Rough figures, taken from calculations and perturbed at random

approximate HSE06 run on wurtzite gallium(III) nitride, pair made of a Cd substitutional on Ga and a Si substitutional on Ga (CdGa–SiGa) finished: pair binding energy for Cd_Ga⁰ + Si_Ga⁺ → (Cd_Ga–Si_Ga)⁺ (energy released on pairing) = 0.22 eV
approximate HSE06 run on InGaZnO4 (space group P2/m), Mg on Zn's site next to N on O's site, an ordered alloy (remark: Mg_Zn–N_O(+4) has rearranged away from the named sites; Mg_Zn–N_O(+4) may not be converged; N_O(+4) may not be converged) finished: pair binding energy for Mg_Zn⁰ + N_O⁴⁺ → (Mg_Zn–N_O)⁴⁺ (energy released on pairing) = -0.67 eV
approximate HSE06 run on zincblende gallium(III) arsenide, pair made of an O substitutional on As and a missing Ga atom (OAs–VGa) (remark: v_Ga can rearrange into a lower defect) finished: pair binding energy for O_As⁺ + v_Ga⁻ → (O_As–v_Ga)⁰ (energy released on pairing) = 1.66 eV
approximate HSE06 run on monoclinic hafnia (space group P2₁/c, #14), pair made of a Ca substitutional on Hf and a W substitutional on Hf (CaHf–WHf) (remark: the host may rearrange around Ca_Hf–W_Hf(+3); the host may rearrange around Ca_Hf(0)) finished: pair binding energy for Ca_Hf⁰ + W_Hf²⁺ + h⁺ → (Ca_Hf–W_Hf)³⁺ (energy released on pairing) = 0.06 eV
approximate HSE06 run on tetragonal STO, pair made of an Al substitutional on Ti and the H interstitial (Al_Ti–Hᵢ) (remark: sensitive to the host's soft mode; the perfect host can distort, which the reference lacks) finished: pair binding energy for Fermi energy at the conduction band edge (energy released on pairing) = 0.06 eV
approximate HSE06 run on beta-Ga2O3 (space group C2/m), Mg on Ga's site finished: (+/0) defect level above the top of the valence band = 0.75 eV
approximate HSE06 run on cubic boron nitride (BN) (space group F4̄3m, #216), pair made of a C substitutional on B and an O substitutional on N (CB–ON) finished: pair binding energy for C_B⁰ + O_N⁺ → (C_B–O_N)⁺ (energy released on pairing) = 1.97 eV
approximate r2SCAN run on Al2O3 (space group C2/m), Sn migration by the interstitial mechanism, θ-phase, charge 0 finished: ΔEm ([0 1 0] direction) = 0.69 eV
approximate HSE06 run on rutile germania, pair made of an Al substitutional on Ge and a N substitutional on O (AlGe–NO) finished: pair binding energy for Fermi energy at mid-gap (energy released on pairing) = -0.16 eV
approximate HSE06 run on rutile SnO2 (space group P42/mnm), Al on Sn's site next to Al on Sn's site finished: pair binding energy for Al_Sn⁻ + Al_Sn⁻ → (Al_Sn–Al_Sn)²⁻ (energy released on pairing) = -0.46 eV
approximate HSE06 run on alpha-quartz silicon dioxide, pair made of a N substitutional on O and a missing O atom (NO–VO) (remark: N_O–v_O(0) has rearranged away from the named sites) finished: (0/-) defect level above the top of the valence band = 4.87 eV
approximate HSE06 run on HfZrO4 (space group Pc), Al on Zr's site next to F on O's site, an ordered alloy finished: pair binding energy for Al_Zr⁰ + F_O⁺ → (Al_Zr–F_O)⁺ (energy released on pairing) = -0.42 eV
approximate HSE06 run on β-silicon nitride, pair made of a Hf substitutional on Si and a Si antisite on the N site (HfSi–SiN) (remark: Hf_Si–Si_N(+4) may not be converged) finished: pair binding energy for Hf_Si⁰ + Si_N²⁺ + 2 h⁺ → (Hf_Si–Si_N)⁴⁺ (energy released on pairing) = 3.52 eV
approximate HSE06 run on diamond cubic Si (space group Fd-3m), Al on Si's site next to interstitial Cu finished: pair binding energy for neutral pair from neutral constituents (energy released on pairing) = 1.49 eV
approximate HSE06 run on baddeleyite (zirconium dioxide), pair made of a Ge substitutional on Zr and a Nb substitutional on Zr (GeZr–NbZr) finished: pair binding energy for Ge_Zr²⁻ + Nb_Zr⁰ → (Ge_Zr–Nb_Zr)²⁻ (energy released on pairing) = 0.44 eV
approximate HSE06 run on wurtzite aluminum nitride (space group P6₃mc, #186), pair made of a Ca substitutional on Al and a missing Al atom (CaAl–VAl) (remark: Ca_Al–v_Al(+2) can rearrange into a lower defect; the host may rearrange around Ca_Al–v_Al(+2); Ca_Al–v_Al can rearrange into a lower defect; v_Al can rearrange into a lower defect) finished: pair binding energy for Ca_Al⁺ + v_Al⁺ → (Ca_Al–v_Al)²⁺ (energy released on pairing) = 2.23 eV